Crystal & Functional & Remark & Result \\
\hline
SrGeO$_{3}$/LaScO$_{3}$, coherently strained to (001)-oriented BaTiO$_{3}$ & an ML model of a dielectric-dependent hybrid with spin–orbit coupling & this method failed a lab check & valence band discontinuity ΔE$_{v}$ (positive if higher in SrGeO$_{3}$) 0.06 eV \\
β-In$_{2}$S$_{3}$/β-AlGaO$_{3}$, coherently strained to (010)-oriented β-Ga$_{2}$O$_{3}$ & an ML model of a dielectric-dependent hybrid with spin–orbit coupling & this method failed a lab check & valence band discontinuity ΔE$_{v}$ (positive if higher in β-In$_{2}$S$_{3}$) 0.17 eV \\
β-In0.5Ga1.5O3/β-Al0.75In0.25GaO3 on β-Ga2O3(001) & an ML model of a dielectric-dependent hybrid with spin–orbit coupling & this method failed a lab check & valence band discontinuity ΔE$_{v}$ (positive if higher in β-In$_{0.5}$Ga$_{1.5}$O$_{3}$) 0.15 eV \\
β-Al$_{1.25}$In$_{0.25}$Ga$_{0.5}$O$_{3}$/β-(Al$_{x}$In$_{1-x}$)$_{2}$O$_{3}$ (x = 0.75), coherently strained to (010)-oriented β-Al$_{0.25}$Ga$_{1.75}$O$_{3}$ & an ML model of a dielectric-dependent hybrid with spin–orbit coupling & this method failed a lab check & valence band discontinuity ΔE$_{v}$ (positive if higher in β-Al$_{1.25}$In$_{0.25}$Ga$_{0.5}$O$_{3}$) 0.09 eV \\
β-Al0.25In0.25Ga1.5O3/β-Al1.5In0.5O3 on β-Al0.75In0.25GaO3(010) & an ML model of a dielectric-dependent hybrid with spin–orbit coupling & this method failed a lab check & valence band discontinuity ΔE$_{v}$ (positive if higher in β-Al$_{0.25}$In$_{0.25}$Ga$_{1.5}$O$_{3}$) 0.26 eV \\
BiSc$_{x}$In$_{1-x}$O$_{3}$ (x = 0.5)/Ca$_{0.5}$Pb$_{0.5}$Hf$_{0.75}$Ti$_{0.25}$O$_{3}$, coherently strained to (001)-oriented SrTiO$_{3}$ & an ML model of a dielectric-dependent hybrid with spin–orbit coupling & this method failed a lab check & valence band discontinuity ΔE$_{v}$ (positive if higher in BiSc$_{0.5}$In$_{0.5}$O$_{3}$) -0.23 eV \\
LaScO$_{3}$/LaIn$_{x}$Lu$_{1-x}$O$_{3}$ (x = 0.5), coherently strained to (001)-oriented SrTiO$_{3}$ & an ML model of a dielectric-dependent hybrid with spin–orbit coupling & this method failed a lab check & valence band discontinuity ΔE$_{v}$ (positive if higher in LaScO$_{3}$) -0.31 eV \\
Ba0.5Pb0.5TiO3/PbHfO3 heterojunction, coherently strained to (001)-oriented BiAl0.25Sc0.75O3 & an ML model of a dielectric-dependent hybrid with spin–orbit coupling & this method failed a lab check & valence band discontinuity ΔE$_{v}$ (positive if higher in Ba$_{0.5}$Pb$_{0.5}$TiO$_{3}$) 0.02 eV \\
PbTiO3/Ca0.5Pb0.5SnO3 on SrHf0.5Sn0.5O3(001) & an ML model of a dielectric-dependent hybrid with spin–orbit coupling & this method failed a lab check & valence band discontinuity ΔE$_{v}$ (positive if higher in PbTiO$_{3}$) 0.46 eV \\
Sr0.5Ca0.5SnO3/SrTiO3 on SrTiO3(001) & an ML model of a dielectric-dependent hybrid with spin–orbit coupling & this method failed a lab check & valence band discontinuity ΔE$_{v}$ (positive if higher in Sr$_{0.5}$Ca$_{0.5}$SnO$_{3}$) -1.05 eV \\
Sr$_{0.5}$Pb$_{0.5}$Zr$_{0.25}$Ge$_{0.75}$O$_{3}$/PbTiO$_{3}$, coherently strained to (001)-oriented BaTi$_{0.5}$Ge$_{0.5}$O$_{3}$ & an ML model of a dielectric-dependent hybrid with spin–orbit coupling & this method failed a lab check & valence band discontinuity ΔE$_{v}$ (positive if higher in Sr$_{0.5}$Pb$_{0.5}$Zr$_{0.25}$Ge$_{0.75}$O$_{3}$) -0.42 eV \\
β-Al$_{1.25}$In$_{0.25}$Ga$_{0.5}$O$_{3}$/β-(Al$_{x}$Ga$_{1-x}$)$_{2}$O$_{3}$ (x = 0.75), coherently strained to (−201)-oriented β-Ga$_{2}$O$_{3}$ & an ML model of a dielectric-dependent hybrid with spin–orbit coupling & this method failed a lab check & valence band discontinuity ΔE$_{v}$ (positive if higher in β-Al$_{1.25}$In$_{0.25}$Ga$_{0.5}$O$_{3}$) 0.26 eV \\
BaSn$_{x}$Ti$_{1-x}$O$_{3}$ (x = 0.5)/Ba$_{x}$Pb$_{1-x}$HfO$_{3}$ (x = 0.5), coherently strained to (001)-oriented Ca$_{0.5}$Pb$_{0.5}$SnO$_{3}$ & an ML model of a dielectric-dependent hybrid with spin–orbit coupling & this method failed a lab check & valence band discontinuity ΔE$_{v}$ (positive if higher in BaSn$_{0.5}$Ti$_{0.5}$O$_{3}$) -0.82 eV \\
β-(In$_{x}$Ga$_{1-x}$)$_{2}$O$_{3}$ (x = 0.25)/β-Al$_{x}$In$_{1-x}$GaO$_{3}$ (x = 0.5), coherently strained to (010)-oriented β-Al$_{0.25}$Ga$_{1.75}$O$_{3}$ & an ML model of a dielectric-dependent hybrid with spin–orbit coupling & this method failed a lab check & valence band discontinuity ΔE$_{v}$ (positive if higher in β-In$_{0.5}$Ga$_{1.5}$O$_{3}$) -0.17 eV \\
La$_{0.5}$Y$_{0.5}$Sc$_{0.75}$Lu$_{0.25}$O$_{3}$/La$_{x}$Y$_{1-x}$LuO$_{3}$ (x = 0.5), coherently strained to (001)-oriented La$_{0.5}$Bi$_{0.5}$InO$_{3}$ & an ML model of a dielectric-dependent hybrid with spin–orbit coupling & this method failed a lab check & valence band discontinuity ΔE$_{v}$ (positive if higher in La$_{0.5}$Y$_{0.5}$Sc$_{0.75}$Lu$_{0.25}$O$_{3}$) -0.17 eV \\
NaTa0.25Nb0.75O3/SrTiO3 on BaSnO3(001) & an ML model of a dielectric-dependent hybrid with spin–orbit coupling & this method failed a lab check & valence band discontinuity ΔE$_{v}$ (positive if higher in NaTa$_{0.25}$Nb$_{0.75}$O$_{3}$) -0.10 eV \\
β-(In$_{x}$Ga$_{1-x}$)$_{2}$O$_{3}$ (x = 0.125)/β-(Al$_{x}$In$_{1-x}$)$_{2}$O$_{3}$ (x = 0.75), coherently strained to (001)-oriented β-AlGaO$_{3}$ & an ML model of a dielectric-dependent hybrid with spin–orbit coupling & this method failed a lab check & valence band discontinuity ΔE$_{v}$ (positive if higher in β-In$_{0.25}$Ga$_{1.75}$O$_{3}$) 0.25 eV \\
PbSnO$_{3}$/Sr$_{0.5}$Ca$_{0.5}$Zr$_{0.25}$Sn$_{0.75}$O$_{3}$, coherently strained to (001)-oriented Ba$_{0.5}$Pb$_{0.5}$TiO$_{3}$ & an ML model of a dielectric-dependent hybrid with spin–orbit coupling & this method failed a lab check & valence band discontinuity ΔE$_{v}$ (positive if higher in PbSnO$_{3}$) 1.18 eV \\
β-In0.25Ga1.75O3/β-Al1.5In0.5O3 on β-Al0.25In0.25Ga1.5O3(010) & an ML model of a dielectric-dependent hybrid with spin–orbit coupling & this method failed a lab check & valence band discontinuity ΔE$_{v}$ (positive if higher in β-In$_{0.25}$Ga$_{1.75}$O$_{3}$) 0.20 eV \\
AgTaO$_{3}$/BaSn$_{x}$Ti$_{1-x}$O$_{3}$ (x = 0.25), coherently strained to (001)-oriented KTaO$_{3}$ & an ML model of a dielectric-dependent hybrid with spin–orbit coupling & this method failed a lab check & valence band discontinuity ΔE$_{v}$ (positive if higher in AgTaO$_{3}$) 0.55 eV \\
β-(In$_{x}$Ga$_{1-x}$)$_{2}$O$_{3}$ (x = 0.25)/β-(Al$_{x}$Ga$_{1-x}$)$_{2}$O$_{3}$ (x = 0.375), coherently strained to (−201)-oriented β-Ga$_{2}$O$_{3}$ & an ML model of a dielectric-dependent hybrid with spin–orbit coupling & this method failed a lab check & valence band discontinuity ΔE$_{v}$ (positive if higher in β-In$_{0.5}$Ga$_{1.5}$O$_{3}$) 0.41 eV \\
Sr$_{x}$Ca$_{1-x}$SnO$_{3}$ (x = 0.5)/NaSbO$_{3}$, coherently strained to (001)-oriented Sr$_{0.5}$Pb$_{0.5}$HfO$_{3}$ & an ML model of a dielectric-dependent hybrid with spin–orbit coupling & this method failed a lab check & valence band discontinuity ΔE$_{v}$ (positive if higher in Sr$_{0.5}$Ca$_{0.5}$SnO$_{3}$) -0.18 eV \\
BaSnO$_{3}$/AgTaO$_{3}$, coherently strained to (001)-oriented Ba$_{0.5}$Sr$_{0.5}$TiO$_{3}$ & an ML model of a dielectric-dependent hybrid with spin–orbit coupling & this method failed a lab check & valence band discontinuity ΔE$_{v}$ (positive if higher in BaSnO$_{3}$) -1.09 eV \\
La$_{0.5}$Bi$_{0.5}$Ga$_{0.5}$In$_{0.5}$O$_{3}$/KNbO$_{3}$, coherently strained to (001)-oriented NdGaO$_{3}$ & an ML model of a dielectric-dependent hybrid with spin–orbit coupling & this method failed a lab check & valence band discontinuity ΔE$_{v}$ (positive if higher in La$_{0.5}$Bi$_{0.5}$Ga$_{0.5}$In$_{0.5}$O$_{3}$) 0.89 eV \\